Properties predicted by machine learning for possibly hypothetical materials

With ML-r2SCAN+rVV10, we obtain for Rh(001) on a ZrC(110) (rock salt structure) substrate (remark: this method failed a lab check) a work of separation of 5.05 J/m².
With ML-r2SCAN+rVV10, we obtain for Ni(111) on an Al-ended Ti2AlC(0001) (211 MAX structure) substrate (remark: this method failed a lab check) a work of separation of 4.23 J/m².
Calculations on Ir(001) on a Nb2C(01−12) (anti-CdI2 structure) substrate with ML-r2SCAN+rVV10 (remark: this method failed a lab check) yield a work of separation of 5.04 J/m².
With ML-r2SCAN+rVV10, we obtain for Ir(111) on an Al-ended Ti2AlN(0001) (211 MAX structure) substrate (remark: this method failed a lab check) a work of separation of 5.01 J/m².
With ML-r2SCAN+rVV10, we obtain for Zr(0001) on a ZrSiO4(100) (zircon structure) substrate (remark: this method failed a lab check) a work of separation of 1.80 J/m².
With ML-r2SCAN+rVV10, we obtain for Na(110) on a V-ended V3Si(001) (A15 structure) substrate (remark: this method failed a lab check) a work of separation of 1.31 J/m².
Calculations on Tl(0001) on LiTaO3(11−20) (lithium niobate structure) with ML-r2SCAN+rVV10 (remark: this method failed a lab check) yield a work of separation of 0.44 J/m².
Calculations on Na(110) on a ZnO(11−20) (wurtzite structure) substrate with ML-r2SCAN+rVV10 (remark: this method failed a lab check) yield a work of separation of 1.00 J/m².
With ML-r2SCAN+rVV10, we obtain for Mo(110) on a C(110) (diamond structure) substrate (remark: this method failed a lab check) a work of separation of 5.64 J/m².
With ML-r2SCAN+rVV10, we obtain for Ir(001) on a ZnF2(100) (rutile structure) substrate (remark: this method failed a lab check) a work of separation of 0.92 J/m².
With ML-r2SCAN+rVV10, we obtain for Cd(0001) on a WO3(010) (monoclinic tungsten trioxide structure) substrate (remark: this method failed a lab check) a work of separation of 0.58 J/m².
With ML-r2SCAN+rVV10, we obtain for Ir(111) on Ta2B(101) (CuAl2 structure) (remark: this method failed a lab check) a work of separation of 5.55 J/m².